Estimates, from a fitted model

Columns: ML-estimated out-of-plane lattice constant [Å]; ML-estimated coefficient of thermal conductivity [W/(m K)]; ML-estimated Youngs modulus [GPa]; ML-estimated Debye temperature [kelvins]
Sr$_5$Gd$_8$Fe$_4$Se$_{21}$ (I4/m, No. 87) | 8.22 0.85 67 220
Ba$_2$P (I4/mmm, No. 139) | 20.37 3.30 33.0 160
Ba$_{2.87}$Mn$_{0.13}$Sb$_{0.29}$Bi$_{1.7}$Te$_{0.01}$ (P$\bar{3}$m1, No. 164) | 11.57 0.67 37.5 140
PbPd$_5$P (P4/mmm, No. 123) | 6.99 23.9 117 230
Rb$_2$BiNb$_2$FO$_7$ (P4/mmm, No. 123) | 14.30 0.98 96 310
P4/nmm RbZnP | 10.15 3.55 63 280
Gd$_{0.57}$Y$_{0.43}$VS$_4$ (I4$_1$/amd, No. 141) | 9.30 2.58 55 280
P4/nmm HgHI | 7.73 0.80 13.2 93
Ce(CoO)$_2$ (I4/mmm, No. 139) | 9.68 3.85 165 360
Cd$_3$Pt (P6$_3$/mmc, No. 194) | 5.65 56 78 190
Y$_3$Ga$_7$Sn$_2$ (R$\bar{3}$m, No. 166) | 11.76 19.4 100 290
Ba$_4$In$_2$S$_5$O$_2$ (P4/mbm, No. 127) | 11.37 0.97 66 230
H$_{12}$SbN$_5$Br$_3$O (I4mm, No. 107) | 8.10 0.94 18.3 230
R3 Ca2La3CuF3 | 10.51 12.6 58 260
LiGdSe$_2$ (R$\bar{3}$m, No. 166) | 18.12 1.84 61 240
PrSn (I4$_1$/amd, No. 141) | 9.81 11.7 85 230